1. Ti15Si21B2 (Pc): ML-DFT-r2SCAN bulk modulus B0 153 GPa
2. Ba3LaSi4 (Pmm2, No. 25): ML-DFT-r2SCAN bulk modulus B0 40.9 GPa
3. La4Al6O15 (C2/c, No. 15): ML-DFT (LDA) bulk modulus B0 122 GPa
4. Sc2RhIrRu4 (Amm2, No. 38): ML-DFT-r2SCAN bulk modulus B0 228 GPa
5. CsAgSn3 (P-4m2, No. 115): ML-r2SCAN+rVV10 bulk modulus B0 38.0 GPa
6. ThIrSi3 (I4mm, No. 107): ML-DFT-r2SCAN bulk modulus B0 151 GPa
7. SmAl3(BO3)4 (R32, No. 155): ML-DFT-r2SCAN bulk modulus B0 204 GPa
8. La6YFe3Bi2Se16 (F-43m, No. 216): ML-DFT-r2SCAN bulk modulus B0 55 GPa
9. Li2Co3NbO8 (P4332, No. 212): ML-r2SCAN+rVV10 bulk modulus B0 163 GPa
10. Nb11Ru (Immm, No. 71): ML-DFT-r2SCAN bulk modulus B0 186 GPa
11. LaNdSbTe (R-3m, No. 166): ML-r2SCAN+rVV10 bulk modulus B0 60 GPa
12. Ce2AsO2 (I4/mmm): ML-DFT-r2SCAN bulk modulus B0 84 GPa
13. Mn3Hg (P42/mnm, No. 136): ML-DFT-r2SCAN bulk modulus B0 75 GPa
14. NiTe2As2RuAu2 (Cm, No. 8): ML-r2SCAN+rVV10 bulk modulus B0 87 GPa
15. LaAuZn2Ge (Imm2): ML-DFT-r2SCAN bulk modulus B0 91 GPa
16. C13H10N2O4 (P-1, No. 2): ML-r2SCAN+rVV10 bulk modulus B0 14.9 GPa
17. Sr14CuCdO16 (Pmmm): ML-r2SCAN+U bulk modulus B0 94 GPa
18. Ba3La3In2Cu4 (P-6m2, No. 187): ML-DFT-r2SCAN bulk modulus B0 30.2 GPa
19. K2Ba2Ca9U3H36 (R-3): ML-DFT-r2SCAN bulk modulus B0 39.8 GPa
20. Sr4ZnO5 (P21): ML-DFT-r2SCAN bulk modulus B0 87 GPa
21. V4Te4MoP6Rh3 (R-3m, No. 166): ML-r2SCAN+D4 bulk modulus B0 94 GPa
22. La3MnRu8 (R3m, No. 160): ML-DFT-r2SCAN bulk modulus B0 152 GPa
23. Ba3RuO7 (P4/mbm, No. 127): ML-DFT-r2SCAN bulk modulus B0 78 GPa
24. La2ThAlC (P4/mmm, No. 123): ML-DFT-PBEsol bulk modulus B0 71 GPa
25. Hf2CoP (P21/m, No. 11): ML-DFT-r2SCAN bulk modulus B0 173 GPa
26. TiY11Si6 (Fmm2): ML-DFT-r2SCAN bulk modulus B0 69 GPa
27. V5ReN3 (Cm, No. 8): ML-DFT-r2SCAN bulk modulus B0 291 GPa
28. V2Ni2CO3 (C2/m, No. 12): ML-DFT-r2SCAN bulk modulus B0 206 GPa
29. CoOCl (P-1, No. 2): ML-r2SCAN+U+rVV10 bulk modulus B0 38.9 GPa
30. Mn2Pd5Sn (Pbam): ML-DFT-r2SCAN bulk modulus B0 154 GPa
31. BaYFe2Rh2GeSi3 (P4mm, No. 99): ML-DFT-PBEsol bulk modulus B0 94 GPa
32. CdSiGe7Au12 (Pbam, No. 55): ML-DFT-r2SCAN bulk modulus B0 97 GPa